BaHf0.75Ti0.25O3–La0.5Y0.5ScO3 heterointerface, (001) orientation, at the in-plane lattice constant of BaSnO3 / an ML model of a dielectric-dependent hybrid + SOC (remark: this method failed a lab check) / valence-band offset (BaHf0.75Ti0.25O3 minus La0.5Y0.5ScO3): -0.14 eV
SrTi0.75Ge0.25O3–La0.5Bi0.5ScO3 heterointerface, (001) orientation, at the in-plane lattice constant of NdScO3 / an ML model of a dielectric-dependent hybrid + SOC (remark: this method failed a lab check) / valence-band offset (SrTi0.75Ge0.25O3 minus La0.5Bi0.5ScO3): -0.52 eV
β-(Al0.375Ga0.625)2O3–β-(Al0.75Ga0.25)2O3 heterointerface, (001) orientation, at the in-plane lattice constant of β-Al0.5In0.5GaO3 / an ML model of a dielectric-dependent hybrid + SOC (remark: this method failed a lab check) / valence-band offset (β-Al0.75Ga1.25O3 minus β-Al1.5Ga0.5O3): 0.25 eV
PbSnO3–BaTiO3 heterointerface, (001) orientation, at the in-plane lattice constant of SrTiO3 / an ML model of a dielectric-dependent hybrid + SOC (remark: this method failed a lab check) / valence-band offset (PbSnO3 minus BaTiO3): 0.27 eV
PbSnO3–SrHf0.75Sn0.25O3 heterointerface, (001) orientation, at the in-plane lattice constant of SrSnO3 / an ML model of a dielectric-dependent hybrid + SOC (remark: this method failed a lab check) / valence-band offset (PbSnO3 minus SrHf0.75Sn0.25O3): 1.10 eV
β-Al0.75In0.5Ga0.75O3–β-(Al0.25Ga0.75)2O3 heterointerface, (010) orientation, at the in-plane lattice constant of β-AlIn0.25Ga0.75O3 / an ML model of a dielectric-dependent hybrid + SOC (remark: this method failed a lab check) / valence-band offset (β-Al0.75In0.5Ga0.75O3 minus β-Al0.5Ga1.5O3): -0.01 eV
SrZrO3–NaSbO3 heterointerface, (001) orientation, at the in-plane lattice constant of Ba0.5Sr0.5ZrO3 / an ML model of a dielectric-dependent hybrid + SOC (remark: this method failed a lab check) / valence-band offset (SrZrO3 minus NaSbO3): -0.17 eV
β-(Al0.375Ga0.625)2O3–β-Al0.75In0.25GaO3 heterointerface, (−201) orientation, at the in-plane lattice constant of β-Al1.25In0.5Ga0.25O3 / an ML model of a dielectric-dependent hybrid + SOC (remark: this method failed a lab check) / valence-band offset (β-Al0.75Ga1.25O3 minus β-Al0.75In0.25GaO3): -0.13 eV
SrSn0.5Ti0.5O3–Ba0.5Ca0.5TiO3 heterointerface, (001) orientation, at the in-plane lattice constant of KTa0.5Nb0.5O3 / an ML model of a dielectric-dependent hybrid + SOC (remark: this method failed a lab check) / valence-band offset (SrSn0.5Ti0.5O3 minus Ba0.5Ca0.5TiO3): -0.55 eV
AgTaO3–Ba0.5Ca0.5Zr0.25Hf0.75O3 heterointerface, (001) orientation, at the in-plane lattice constant of Y0.5Bi0.5ScO3 / an ML model of a dielectric-dependent hybrid + SOC (remark: this method failed a lab check) / valence-band offset (AgTaO3 minus Ba0.5Ca0.5Zr0.25Hf0.75O3): 1.04 eV
NaTa0.25Sb0.75O3–PbZr0.5Sn0.5O3 heterointerface, (001) orientation, at the in-plane lattice constant of KTa0.25Nb0.75O3 / an ML model of a dielectric-dependent hybrid + SOC (remark: this method failed a lab check) / valence-band offset (NaTa0.25Sb0.75O3 minus PbZr0.5Sn0.5O3): -1.18 eV
LaInO3–SrTiO3 heterointerface, (001) orientation, at the in-plane lattice constant of YLuO3 / an ML model of a dielectric-dependent hybrid + SOC (remark: this method failed a lab check) / valence-band offset (LaInO3 minus SrTiO3): -0.21 eV
KNbO3/Ba0.5Pb0.5SnO3 on YLuO3(001) / an ML model of a dielectric-dependent hybrid + SOC (remark: this method failed a lab check) / valence-band offset (KNbO3 minus Ba0.5Pb0.5SnO3): 0.13 eV
β-Al0.5In0.5GaO3–β-(Al0.375Ga0.625)2O3 heterointerface, (−201) orientation, at the in-plane lattice constant of β-AlIn0.25Ga0.75O3 / an ML model of a dielectric-dependent hybrid + SOC (remark: this method failed a lab check) / valence-band offset (β-Al0.5In0.5GaO3 minus β-Al0.75Ga1.25O3): 0.54 eV
β-Al0.5In0.5GaO3–β-Al1.5In0.25Ga0.25O3 heterointerface, (−201) orientation, at the in-plane lattice constant of β-Al0.25In0.25Ga1.5O3 / an ML model of a dielectric-dependent hybrid + SOC (remark: this method failed a lab check) / valence-band offset (β-Al0.5In0.5GaO3 minus β-Al1.5In0.25Ga0.25O3): 0.58 eV
Ba0.5Pb0.5Hf0.25Ge0.75O3–KTaO3 heterointerface, (001) orientation, at the in-plane lattice constant of K0.5Ag0.5Nb0.75Sb0.25O3 / an ML model of a dielectric-dependent hybrid + SOC (remark: this method failed a lab check) / valence-band offset (Ba0.5Pb0.5Hf0.25Ge0.75O3 minus KTaO3): 0.66 eV
AgNbO3–Ba0.5Sr0.5TiO3 heterointerface, (001) orientation, at the in-plane lattice constant of Ba0.5Sr0.5TiO3 / an ML model of a dielectric-dependent hybrid + SOC (remark: this method failed a lab check) / valence-band offset (AgNbO3 minus Ba0.5Sr0.5TiO3): 0.48 eV
BaSn0.25Ti0.75O3–K0.5Na0.5TaO3 heterointerface, (001) orientation, at the in-plane lattice constant of KNbO3 / an ML model of a dielectric-dependent hybrid + SOC (remark: this method failed a lab check) / valence-band offset (BaSn0.25Ti0.75O3 minus K0.5Na0.5TaO3): 0.08 eV
β-AlIn0.5Ga0.5O3–β-(Al0.375Ga0.625)2O3 heterointerface, (−201) orientation, at the in-plane lattice constant of β-Al1.5Ga0.5O3 / an ML model of a dielectric-dependent hybrid + SOC (remark: this method failed a lab check) / valence-band offset (β-AlIn0.5Ga0.5O3 minus β-Al0.75Ga1.25O3): 0.45 eV
PbSn0.5Ti0.5O3–SrTiO3 heterointerface, (001) orientation, at the in-plane lattice constant of SrTiO3 / an ML model of a dielectric-dependent hybrid + SOC (remark: this method failed a lab check) / valence-band offset (PbSn0.5Ti0.5O3 minus SrTiO3): 0.62 eV
Ba0.5Pb0.5TiO3–BaTiO3 heterointerface, (001) orientation, at the in-plane lattice constant of NaSbO3 / an ML model of a dielectric-dependent hybrid + SOC (remark: this method failed a lab check) / valence-band offset (Ba0.5Pb0.5TiO3 minus BaTiO3): 0.86 eV
BaHf0.75Ti0.25O3–SrSnO3 heterointerface, (001) orientation, at the in-plane lattice constant of BaSnO3 / an ML model of a dielectric-dependent hybrid + SOC (remark: this method failed a lab check) / valence-band offset (BaHf0.75Ti0.25O3 minus SrSnO3): 0.38 eV
SrSn0.75Ti0.25O3–KTaO3 heterointerface, (001) orientation, at the in-plane lattice constant of KNbO3 / an ML model of a dielectric-dependent hybrid + SOC (remark: this method failed a lab check) / valence-band offset (SrSn0.75Ti0.25O3 minus KTaO3): -0.21 eV
Sr0.5Pb0.5Sn0.75Ti0.25O3/AgTaO3 on NdGaO3(001) / an ML model of a dielectric-dependent hybrid + SOC (remark: this method failed a lab check) / valence-band offset (Sr0.5Pb0.5Sn0.75Ti0.25O3 minus AgTaO3): 0.18 eV